- AgMg(110) on La-ended La2SiO5(010) (X1 oxyorthosilicate structure): ML-r²SCAN+rVV10 (remark: this method failed a lab check) work of separation 0.93 J/m²
- RbGd3Hf2O9 (space group P2_1/m): ML-r²SCAN+rVV10 bulk modulus 126 GPa